{"compound": "GaTe₂Bi", "space_group": "P4/mmm", "method": "ML-r2SCAN+rVV10", "position of the reflectivity dip [nm]": 553}
{"compound": "VCuRuNi", "space_group": "F-43m", "method": "ML-r2SCAN meta-GGA", "position of the reflectivity dip [nm]": 566}
{"compound": "TaTi₄MoAs₆", "space_group": "Fmmm", "method": "ML-r2SCAN meta-GGA", "position of the reflectivity dip [nm]": 444}
{"compound": "AuGaSn", "space_group": "P-6m2", "method": "ML-r2SCAN meta-GGA", "position of the reflectivity dip [nm]": 619}
{"compound": "ordered ScSe₀.₈Te₀.₂", "space_group": "I4/m", "method": "ML-r2SCAN meta-GGA", "position of the reflectivity dip [nm]": 482}
{"compound": "Hf8Sc7CrPdW7", "space_group": "Imma", "method": "ML-r2SCAN meta-GGA", "position of the reflectivity dip [nm]": 489}
{"compound": "HfTa₅C₄", "space_group": "C2/m", "method": "ML-r2SCAN meta-GGA", "position of the reflectivity dip [nm]": 499}
{"compound": "CaMg₃Pd₄O₁₄", "space_group": "I-43m", "method": "ML-r2SCAN+U", "position of the reflectivity dip [nm]": 594}
{"compound": "ZnY₂Bi₃", "space_group": "Immm", "method": "ML-r2SCAN+rVV10", "position of the reflectivity dip [nm]": 563}
{"compound": "CaWNiC₂", "space_group": "I-4m2", "method": "ML-r2SCAN meta-GGA", "position of the reflectivity dip [nm]": 469}
{"compound": "SrY₂Te₃", "space_group": "Immm", "method": "ML-r2SCAN+rVV10", "position of the reflectivity dip [nm]": 579}
{"compound": "SrCaTe₃Pd₅F", "space_group": "P2₁3", "method": "ML-r2SCAN meta-GGA", "position of the reflectivity dip [nm]": 557}
{"compound": "HfZr₂Au", "space_group": "P4mm", "method": "ML-r2SCAN meta-GGA", "position of the reflectivity dip [nm]": 438}
{"compound": "Ru₂BiSi", "space_group": "P-6m2", "method": "ML-r2SCAN meta-GGA", "position of the reflectivity dip [nm]": 471}
{"compound": "AgMnIrGe", "space_group": "F-43m", "method": "ML-r2SCAN meta-GGA", "position of the reflectivity dip [nm]": 521}
{"compound": "ZrAu₂Cu", "space_group": "P4/mmm", "method": "ML-r2SCAN meta-GGA", "position of the reflectivity dip [nm]": 474}
{"compound": "Ag₂ScGeTe₄", "space_group": "I-42m", "method": "ML-r2SCAN+rVV10", "position of the reflectivity dip [nm]": 558}
{"compound": "ScZnSi", "space_group": "P63/mmc", "method": "ML-r2SCAN meta-GGA", "position of the reflectivity dip [nm]": 438}
{"compound": "Ca₂Fe₄P₃O₂", "space_group": "I4/mmm", "method": "ML-r2SCAN meta-GGA", "position of the reflectivity dip [nm]": 474}
{"compound": "HfIrPdGa", "space_group": "F-43m", "method": "ML-r2SCAN meta-GGA", "position of the reflectivity dip [nm]": 563}
{"compound": "La₂Au₃CuAl₄", "space_group": "P-4m2", "method": "ML-r2SCAN meta-GGA", "position of the reflectivity dip [nm]": 535}
{"compound": "Ca2Nb2O6F", "space_group": "I4122", "method": "ML-r2SCAN meta-GGA", "position of the reflectivity dip [nm]": 646}
{"compound": "Sc₃Ag₂Ga₄", "space_group": "C2/m", "method": "ML-r2SCAN meta-GGA", "position of the reflectivity dip [nm]": 445}
{"compound": "Ba₂Bi₃Sb", "space_group": "Cmmm", "method": "ML-r2SCAN+rVV10", "position of the reflectivity dip [nm]": 455}
{"compound": "Rh₃Au₂P", "space_group": "Cmmm", "method": "ML-r2SCAN meta-GGA", "position of the reflectivity dip [nm]": 499}
{"compound": "Sc₄Au₃Al", "space_group": "R-3m", "method": "ML-r2SCAN meta-GGA", "position of the reflectivity dip [nm]": 549}
{"compound": "La₂AgSi₄", "space_group": "P-4m2", "method": "ML-r2SCAN+rVV10", "position of the reflectivity dip [nm]": 479}
{"compound": "Sr₂ZnAs₃", "space_group": "Pmm2", "method": "ML-r2SCAN meta-GGA", "position of the reflectivity dip [nm]": 606}
{"compound": "Zr₄Pt₁₅Ag", "space_group": "P4/mmm", "method": "ML-r2SCAN meta-GGA", "position of the reflectivity dip [nm]": 574}
{"compound": "Y2NiPd3Ge4", "space_group": "P4mm", "method": "ML-r2SCAN meta-GGA", "position of the reflectivity dip [nm]": 435}
{"compound": "La₂HfAl₄SnBi₂", "space_group": "P31m", "method": "ML-r2SCAN meta-GGA", "position of the reflectivity dip [nm]": 505}
{"compound": "In₅Ni₄Sn₃Pd₆Au₂", "space_group": "Pca2₁", "method": "ML-r2SCAN meta-GGA", "position of the reflectivity dip [nm]": 462}